CaBeO3 (Pnma), Ca vacancy hopping, ion charge: 2, path: the easiest by ML-r2SCAN on a learned potential's paths -> migration barrier Em 1.89 eV